Surrogate-model predictions

| Crystal | Functional | Remark | Work of separation [J/m²] |
|---|---|---|---|
| Mo (110) deposited on NiBr2 (0001) | surrogate r2SCAN+rVV10 | this method failed a lab check: work of separation | 0.45 |
| Nb3Se4 (10-10) deposited on SrBiO3 (010) | surrogate r2SCAN+rVV10 | this method failed a lab check: work of separation | 2.37 |